Estimates, from a fitted model

# ML-estimated thermal conductivity [W/(m K)]; ML-estimated formation enthalpy [eV/atom]; ML-estimated shear modulus [GPa]
TlAg9O5 0.79 -0.22 13
Cu0.45Tl0.5InGa1.98Sn0.02 (I-42d) 32.9 -0.04 20
Ni0.0582Mn0.9118Fe0.02Mg0.005CO3 4.52 -1.81 46
Ge(PbSe2)2 0.475 -0.43 14
Co3Ge1.62In0.38Se2 1.78 -0.29 51
Mn2Te4P5 2.80 -0.21 23
Nd3AlSb5 8.9 -0.99 34
Na0.94Li0.06F 9.2 -2.99 30
Mg3Al2Ge3O12 (Ia-3d) 4.42 -2.75 90
SrAgBr4 0.51 -1.49 9
Br3Ni3Sn4 11.5 -0.50 21
Mg1.7Sr0.3B2O5 3.90 -2.98 59
RbGa2SbTe5 0.55 -0.50 10
Cu3NbS3.68Se0.32 3.14 -0.70 26
LaSbTe2O 1.19 -1.57 22
KTlTe 0.62 -0.69 8
NaGa7S11 2.08 -1.00 20
MgHfGe2O6 5.4 -2.68 63
Ga2GeS 4.01 -0.43 33
Ba3Sr4Fe2Mo2O16 1.49 -2.71 55
Lu2MgO4 4.52 -3.62 74
Ca2O 78 -2.14 17
Sr2In2Se5 0.81 -1.38 18
BaSr5Te6 2.94 -1.97 22
Cd4Zr3S10 1.43 -1.28 24
SrGeBiS3F (P4/nmm) 0.72 -1.45 21
PtBr (platinum monobromide) 9.4 -0.21 11
NaC0.9NO0.1 2.10 -0.37 10
Hf0.91Y0.09O1.926 3.47 -3.88 90
Ta4GeTe4 1.55 -0.38 25
Sm4SiWO10 1.57 -3.44 62
Zr3Se4Cl 3.19 -1.64 31